Q: What does ML-r²SCAN+rVV10 give for Rb4Zr2Te3Se3 (space group Cmcm)?
A: The bulk modulus B is 22.6 GPa.

Task: estimate the ML-r²SCANh result for TlLiO₂ (space group P4̄2₁m, #113).
Answer: static dielectric constant 17.7

Task: estimate the ML-r²SCAN result for a Zn₂WSi₄(112) slab (space group Cmc2₁, #36).
Answer: surface energy γ 1.24 J/m²

Task: estimate the ML-r²SCAN result for LaFr₃Sb₂O₆ (space group P1̄, #2).
Answer: CBM effective mass 1.34 m_0

Task: estimate the ML-GGA-PBEsol result for Zr₂N (space group I4/mmm, #139).
Answer: electron-phonon resistivity at 300 K 29.6 μΩ cm

Task: estimate the ML-r²SCAN+rVV10 result for the 1L SnSe₂/Y (101̄0) interface.
Answer: rigid work of separation 7.53 J/m²

Task: estimate the ML-HSE result for a FeCaF₅(112̄) slab (space group C2/c, #15) (from the bulk band edges).
Answer: IP 9.57 eV

Q: What does ML-r²SCAN with HSE06 band edges give for the point defect Eu(Nd) in NdN (space group P4₂/mnm, #136) (remark: further charges may be stable; 4f levels left out)?
A: The (0/+) defect level above the top of the valence band is 0.42 eV.